Output of a DFT surrogate for materials that may not exist (not first-principles results).

[ML-r²SCAN] HgSr4F10 (I4/m, tetragonal), Hg–Sr antisite pair, charge: 0: formation energy of a close antisite pair = 0.75 eV
[ML-HSE06+SOC] interface of In0.1875Al0.125Ga0.6875As0.5P0.5 with In0.125Ga0.875As0.1875Sb0.8125, coherently strained to (001)-oriented InP (remark: this method failed a lab check): conduction-band edge of the second layer above that of the first layer = 0.16 eV
[ML-r²SCAN] RhGa3Mg8Hf2Y3 (Cm, monoclinic): intraband plasma frequency = 2.50 eV
[ML-r²SCAN with HSE06's shift] HfAsSe glass (atomic ratio Hf:As:Se = 39:22:39) (remark: a learned potential made the glass; this method failed a lab check): estimated optical band gap (Tauc) = 2.22 eV
[ML-r²SCAN] nickel(II) tungstate (P4/nbm, tetragonal) (remark: without LO-TO splitting): highest phonon wavenumber at q = 0 (without LO–TO splitting) = 917 cm⁻¹
[ML-r²SCAN+rVV10] Al2AsP (Pmc21, orthorhombic), (010) slab: VBM depth below vacuum = 5.77 eV
[ML-r²SCAN] film of NiB on ZnTe (001): interfacial energy σ = 1.13 J/m^2
[ML-r²SCAN] RhMn4V3 (Pmmm, orthorhombic): intraband plasma frequency = 3.89 eV
[ML-r²SCAN+rVV10] bcc Cr (100) on a hexagonal Tm (0001) substrate (remark: this method failed a lab check): work of separation per unit area = 2.80 J/m^2
[ML-r²SCAN] GdAgO2 (R-3m, rhombohedral): κL (avg., isotopically pure, 300 K, r2SCAN-BTE) = 12.3 W/m·K
[ML-r²SCAN] monoclinic YKRb2F6: ion-clamped dielectric constant (r²SCAN) = 1.99
[ML-r²SCAN with hybrid band edges] 3C-SiC covered by a-SiZrO4 (remark: a learned potential made the glass; this method failed a lab check): conduction-edge offset (insulator relative to the semiconductor) = 2.58 eV